Estimated by a model fitted to DFT

When arsenic hopping via vacancies in ZrO2 [P21/c] (monoclinic, on O's site, paired with a vacancy of O, charge -1) is calculated with ML-predicted r2SCAN, the rate-limiting migration barrier is 2.86 eV.
We ran ML-predicted r2SCAN on Mg_Si bound to a nearest-neighbour Si vacancy in NiSi [Pnma] (orthorhombic) and found that its migration barrier is 1.81 eV.
We ran estimated r2SCAN on the W interstitial with charge +2 in TiO2 [I41/amd] (anatase) and found that its long-range migration barrier is 1.74 eV.
We ran ML-estimated r2SCAN on the Fe interstitial with charge +1 in HfZrO4 (ordered ferroelectric) and found that its migration barrier is 1.95 eV.
We ran estimated HSE06 on interstitially diffusing Co, q = +3 in wurtzite GaN and found that its hopping barrier for long-range diffusion is 2.23 eV.
We ran estimated r2SCAN on Bi migration by the interstitial mechanism in SiO2 [P3221] (α-quartz, charge +1) and found that its migration energy is 0.56 eV.
We ran estimated r2SCAN on mobile interstitial Zr, q = +2 in 4H-SiC and found that its long-range migration barrier is 2.41 eV.
We ran ML-r2SCAN on vacancy-assisted Cd on Al sites (with V_Al) carrying total charge -4 in AlN [P63mc] (wurtzite) and found that its kinetic barrier to long-range diffusion is 2.4 eV.
We ran surrogate r2SCAN on Li on the Y site paired with a Y vacancy carrying total charge -5 in rhombohedral YOF and found that its migration barrier is 2.49 eV.
When Bi on interstitial sites with charge +5 in SnO2 (rutile) is calculated with estimated r2SCAN, the long-range migration barrier is 1.68 eV.
When substitutional Pt on the N sublattice diffusing with a N vacancy in rock-salt TiN is calculated with estimated r2SCAN, the migration barrier is 3.62 eV.